# Values estimated by a neural network for known or invented materials

H35C6S4N15O5 (space group Pbca, No. 61)
functional: ML-r2SCAN+rVV10
energy separation between the two highest valence bands: 0.000 eV

CuSSbSrTe2 (space group Cmcm, No. 63)
functional: ML-r2SCAN+rVV10
energy separation between the two highest valence bands: 0.031 eV

ordered Rb1.5Na0.5PO3F (space group P-3m1, No. 164)
functional: ML-DFT-r2SCAN
energy separation between the two highest valence bands: 0.013 eV

AsC7F7MgO6 (space group C2/c, No. 15)
functional: ML-r2SCAN+rVV10
energy separation between the two highest valence bands: 0.001 eV

cubic NiO4Rh2
functional: ML-DFT-r2SCAN
energy separation between the two highest valence bands: 0.004 eV

F6NOSb (space group I2_13, No. 199)
functional: ML-r2SCAN+rVV10
energy separation between the two highest valence bands: 0.000 eV

CdK6O9OsP (space group Pnma, No. 62)
functional: ML-DFT-r2SCAN
energy separation between the two highest valence bands: 0.001 eV

C13H15NO4Be (space group P-1)
functional: ML-r2SCAN+rVV10
energy separation between the two highest valence bands: 0.062 eV

C17H11Sb3 (space group P-1, No. 2)
functional: ML-r2SCAN+rVV10
energy separation between the two highest valence bands: 0.088 eV

Bi2Gd4O9 (space group P1, No. 1)
functional: ML-DFT-r2SCAN
energy separation between the two highest valence bands: 0.152 eV

InO4P (space group P-62m, No. 189)
functional: ML-DFT-r2SCAN
energy separation between the two highest valence bands: 0.004 eV

C32H30N2Te8 (space group P1)
functional: ML-r2SCAN+rVV10
energy separation between the two highest valence bands: 0.281 eV

Na5Sm4Ge4O16F (space group I-4)
functional: ML-DFT-r2SCAN
energy separation between the two highest valence bands: 0.002 eV

LaCaPO (space group P4/nmm)
functional: ML-DFT-r2SCAN
energy separation between the two highest valence bands: 0.002 eV

Cs2Sr2Te5Zr (space group C2/m, No. 12)
functional: ML-DFT-r2SCAN
energy separation between the two highest valence bands: 0.015 eV

As4O12PmPr3 (space group P-31m, No. 162)
functional: ML-DFT-r2SCAN
energy separation between the two highest valence bands: 0.036 eV

Br12ClPb3Se (space group C2/m, No. 12)
functional: ML-r2SCAN+rVV10
energy separation between the two highest valence bands: 0.052 eV

CaBiNbO5 (space group P21/c)
functional: ML-DFT-r2SCAN
energy separation between the two highest valence bands: 0.001 eV

HgS4SnSr (space group Ama2, No. 40)
functional: ML-r2SCAN+rVV10
energy separation between the two highest valence bands: 0.021 eV

AuInMg2Se4 (space group I-42m, No. 121)
functional: ML-r2SCAN+rVV10
energy separation between the two highest valence bands: 0.000 eV

RbSbTeS (space group P-1)
functional: ML-r2SCAN+rVV10
energy separation between the two highest valence bands: 0.155 eV

BiGaSe6Tl2 (space group P-1, No. 2)
functional: ML-r2SCAN+rVV10
energy separation between the two highest valence bands: 0.108 eV

AuF4K (space group Fddd, No. 70)
functional: ML-DFT-r2SCAN
energy separation between the two highest valence bands: 0.002 eV

C20H17NO2 (space group P1, No. 1)
functional: ML-r2SCAN+rVV10
energy separation between the two highest valence bands: 0.113 eV